Properties predicted by machine learning for real and hypothetical materials:

When InSiOx glass (In:Si = 56:44) is calculated with ML-r2SCAN+rVV10 (remark: a learned potential made the glass), the ΔE_f is -2.33 eV per atom.

When amorphous Fe56H44 at 2.340 g/cm³ is calculated with ML-r2SCAN+rVV10 (remark: a learned potential made the glass), the ΔE_f is 0.23 eV per atom.

We ran ML-r2SCAN+rVV10 on amorphous Y46La34Zr20 oxide (remark: a learned potential made the glass) and found that its ΔE_f is -3.76 eV per atom.

We ran ML-r2SCAN meta-GGA on glassy Zr–Pb–Fe–P (64 at.% Zr, 17 at.% Pb, 7 at.% Fe and 12 at.% P) (remark: a learned potential made the glass) and found that its ΔE_f is -0.41 eV per atom.

When amorphous Al51Mo36Si13 oxide is calculated with ML-r2SCAN+rVV10 (remark: a learned potential made the glass), the ΔE_f is -2.78 eV per atom.

When AlHfTiOx glass (Al:Hf:Ti = 61:35:4) is calculated with ML-r2SCAN+rVV10 (remark: a learned potential made the glass), the ΔE_f is -3.42 eV per atom.

When silicon tantalum oxide glass (Ta/(Si+Ta) = 0.1) is calculated with ML-r2SCAN+rVV10 (remark: a learned potential made the glass), the ΔE_f is -2.98 eV per atom.

We ran ML-r2SCAN+rVV10 on HfSiAlOx glass (Hf:Si:Al = 68:19:13) (remark: a learned potential made the glass) and found that its ΔE_f is -3.51 eV per atom.

We ran ML-r2SCAN+rVV10 on B-Si-O-N glass (cation ratio B:Si = 54:46, N/(N+O) = 0.12) (remark: a learned potential made the glass) and found that its ΔE_f is -2.49 eV per atom.

When ZrTiHfNbOx glass (Zr:Ti:Hf:Nb = 60:28:8:4) is calculated with ML-r2SCAN+rVV10 (remark: a learned potential made the glass), the ΔE_f is -3.54 eV per atom.

When glassy Ca–Zr–Ti–Ni (48 at.% Ca, 27 at.% Zr, 17 at.% Ti and 8 at.% Ni) is calculated with ML-r2SCAN meta-GGA (remark: a learned potential made the glass), the ΔE_f is 0.18 eV per atom.

When La–Zn–C glass (21 at.% La, 15 at.% Zn and 64 at.% C, ρ = 3.055 g/cm³) is calculated with ML-r2SCAN+rVV10 (remark: a learned potential made the glass), the ΔE_f is 0.11 eV per atom.

When amorphous P12Al76Se12 is calculated with ML-r2SCAN+rVV10 (remark: a learned potential made the glass), the ΔE_f is -0.16 eV per atom.

When amorphous Si83Al9B8 oxynitride with 42% N is calculated with ML-r2SCAN+rVV10 (remark: a learned potential made the glass), the ΔE_f is -2.05 eV per atom.

We ran ML-r2SCAN+rVV10 on SiBAlOx glass (Si:B:Al = 56:26:18) (remark: a learned potential made the glass) and found that its ΔE_f is -2.88 eV per atom.

When Ge–Sb–Te glass (30 at.% Ge, 13 at.% Sb and 57 at.% Te) is calculated with ML-r2SCAN+rVV10 (remark: a learned potential made the glass), the ΔE_f is 0.05 eV per atom.